As for trigonal Mn₃Bi₂ (P3̄m1), its ML-estimated transverse acoustic velocity is 1.6 km/s.